Estimated by a model fitted to DFT

Crystal & Theory & Remark & Work of separation [J/m²] \\
\hline
Fm-3m Ar(111) on R-3m YOF(0001) & estimated r2SCAN+rVV10 & - & 0.14 \\
film of Y$_{2}$BiO$_{2}$(103) on Al(110) & estimated r2SCAN+rVV10 & - & 1.24 \\
film of Ag(111) on Sr$_{4}$As$_{2}$O(001) & estimated r2SCAN+rVV10 & this method failed a lab check: work of separation & 1.01 \\
film of Ge$_{2}$As$_{2}$Te$_{5}$(0001) on NiCl$_{2}$(0001) & estimated r2SCAN+rVV10 & - & 0.25 \\
film of WSi$_{2}$(101) on Yb(111) & estimated r2SCAN+rVV10 & - & 2.7 \\
W(110) on Mo-ended SrMoO3(001) (cubic perovskite structure) & estimated r2SCAN+rVV10 & this method has passed no lab check, and failed one on pairs that react & 3.18 \\
I41/amd YPO4(100) on P63/mmc ScAl3C3(0001) & estimated r2SCAN+rVV10 & - & 1.66 \\
film of CsH(100) on SnO$_{2}$(100) & estimated r2SCAN+rVV10 & - & 0.63 \\
film of HfC(100) on TiSi(210) & estimated r2SCAN+rVV10 & - & 2.04 \\
I4/mmm VNi3(101) on Fm-3m DyH2(111) & estimated r2SCAN+rVV10 & - & 3.14 \\
I4/m Ti5Te4(110) on R-3c IrF3(10-14) & estimated r2SCAN+rVV10 & this method failed a lab check: work of separation & 2.24 \\
Fd-3m LaNi2(111) on C2/c Pd5B2(201) & estimated r2SCAN+rVV10 & - & 3.14 \\
P42/mnm TaO2(101) on Im-3m Ta(110) & estimated r2SCAN+rVV10 & - & 3.22 \\
film of Ca$_{2}$Ge(011) on YF$_{3}$(101) & estimated r2SCAN+rVV10 & - & 0.92 \\
film of TaIr$_{3}$(100) on Nb$_{6}$C$_{5}$(021) & estimated r2SCAN+rVV10 & - & 4.01 \\
film of Sr$_{2}$In$_{2}$O$_{5}$(100) on ZnGa$_{2}$O$_{4}$(100) & estimated r2SCAN+rVV10 & - & 3.17 \\
film of Rh$_{2}$P(100) on V$_{3}$Sn(100) & estimated r2SCAN+rVV10 & - & 4.93 \\
F-43m NbRuSb(100) on I-42d CuPN2(101) & estimated r2SCAN+rVV10 & - & 2.99 \\
Pnma TiSi(110) on Fm-3m TaC(100) & estimated r2SCAN+rVV10 & - & 1.75 \\
film of Pa(110) on Hf$_{3}$AlN(001) & estimated r2SCAN+rVV10 & - & 3.69 \\
film of TaIr$_{3}$(111) on PaIr$_{3}$(100) & estimated r2SCAN+rVV10 & - & 5.06 \\
film of CaGeN$_{2}$(110) on InN(10-10) & estimated r2SCAN+rVV10 & - & 1.27 \\
film of BaB$_{2}$Se$_{6}$(001) on AlAs(110) & estimated r2SCAN+rVV10 & - & 0.3 \\
Fm-3m Ca(100) on Fm-3m SrO(100) & estimated r2SCAN+rVV10 & this method failed a lab check: work of separation & 0.67 \\
film of ZrH$_{2}$(101) on NbGe$_{2}$(10-10) & estimated r2SCAN+rVV10 & - & 2.26 \\
Ta(110)/PbWO$_{4}$(001) stack & estimated r2SCAN+rVV10 & this method failed a lab check: a work of adhesion's change between two substrates & 1.87 \\
film of KPrO$_{2}$(0001) on GeSb$_{2}$Te$_{4}$(0001) & estimated r2SCAN+rVV10 & - & 0.37 \\
film of TaB(010) on Ta$_{2}$C(0001) & estimated r2SCAN+rVV10 & - & 6.25 \\
film of LaRu$_{2}$(100) on LaGa$_{2}$(10-12) & estimated r2SCAN+rVV10 & - & 2.62 \\
film of FePt(101) on CoPt(001) & estimated r2SCAN+rVV10 & - & 4.51 \\
P6/mmm ZrB2(11-20) on I41/amd Sn(101) & estimated r2SCAN+rVV10 & - & 2.48 \\
P4/nmm HfSiS(001) on I-42d SiO2(001) & estimated r2SCAN+rVV10 & this method failed a lab check: work of separation & 1.32 \\